Estimated by a model fitted to DFT

* film of CrSi2-type TaGe2(0001) on cubic YH2(111): estimated r2SCAN+rVV10 work of separation (WoS) 2.4 J/m2
* film of tetragonal Bi2O2Te(101) on tetragonal Li2CN2(101): estimated r2SCAN+rVV10 work of separation (WoS) 0.4 J/m2
* film of orthorhombic NbB(111) on hexagonal Ru(10-10): estimated r2SCAN+rVV10 work of separation (WoS) 5.5 J/m2
* interface between Ni(001) and cubic perovskite-structured KMgF3(110): estimated r2SCAN+rVV10 (remark: this method failed a lab check: a work of adhesion's change between two substrates) interfacial cleavage energy 0.6 J/m2